Rough figures, taken from calculations and perturbed at random

monoclinic HfO2, pair made of a vacant oxygen site and a calcium-on-hafnium substitution; approximate DFT-HSE06; (-/2-) thermodynamic transition level above the valence band edge 4.81 eV
4H-SiC, vacancy-mediated oxygen diffusion on the silicon sublattice, charge state 0, unpaired electrons: 2; approximate DFT-r2SCAN (remark: In r2SCAN the search met a form with two or more host atoms on other elements' sites, 5.6 eV under the path's top; The r2SCAN search in 96 sites also met a path whose top is at only about 6.6 eV; If the spin changes on the way, to 0 unpaired electrons, the barrier in r2SCAN could be as low as 5.44 eV; If the spin changes on the way, to 0 unpaired electrons, the barrier in HSE06 could be as low as 5.82 eV, or lower if opposite spins part; In r2SCAN, in the smaller cell, this record's own spin lies at only 6.23 eV at the highest saddle of the path with 0 unpaired electrons); migration barrier in the (0 0 1) plane 8.21 eV